Calculated results with some random noise added

* diamond cubic silicon (Fd3̄m), Zn_Si-Naᵢ complex: approximate HSE06 association energy (positive = bound) for neutral pair from neutral constituents 1.91 eV
* zinc-blende gallium arsenide (F4̄3m), S_As-Hᵢ complex: approximate HSE06 association energy (positive = bound) for E_F = E_v + E_g/2 0.41 eV
* monoclinic zirconium dioxide, N_O-Ta_Zr complex: approximate HSE06 association energy (positive = bound) for neutral pair from neutral constituents 3.55 eV
* monoclinic hafnia, Ba_Hf-S_O complex: approximate HSE06 (remark: Ba_Hf–S_O(+4) may not be converged; the host may rearrange around Ba_Hf(0)) association energy (positive = bound) for Ba_Hf× + S_O•••• ⇌ (Ba_Hf–S_O)•••• 3.97 eV
* 4H-silicon carbide, Ti_Si-Nᵢ complex: approximate HSE06 (remark: Ti_Si–N_i can rearrange into a lower defect; N_i can rearrange into a lower defect) association energy (positive = bound) for Ti_Si× + Nᵢ× ⇌ (Ti_Si–Nᵢ)× 1.09 eV
* wurtzite aluminum nitride, Ga_Al-Nᵢ complex: approximate HSE06 association energy (positive = bound) for neutral pair from neutral constituents -0.34 eV